Machine-learning estimates, not calculations

ML-HSE06 predicts that Fe on Cu's site next to Ge on Cu's site in Cu2O (space group Pn-3m) has a pair binding energy for Fermi energy at the valence band edge (isolated defects minus complex) of -0.42 eV. estimated HSE06 predicts that interstitial F next to interstitial N in 3C-SiC (space group F-43m) (remark: shallow levels aren't counted) has a trap level Et − Ev (0/−) of 1.9 eV.